{"formula": "LaBiO₂Te", "sg": "I4mm", "xc": "ML-r2SCAN", "vibrational free energy (298 K) [meV/atom]": -22}
{"formula": "ordered Tl₄Zn₀.₅Cd₀.₅Te₃", "sg": "P2₁/c", "xc": "ML-r2SCAN+rVV10", "formation energy with spin-orbit coupling [eV/atom]": -0.31}
{"formula": "Na9Zn10Sb5Os6", "sg": "Amm2", "xc": "ML-r2SCAN", "interband ε2 (1.25 eV)": 16.1}
{"formula": "ordered Hg₀.₅Cd₀.₅Te", "sg": "Pbam", "xc": "ML-r2SCAN+rVV10", "highest longitudinal phonon frequency at gamma [cm-1]": 186}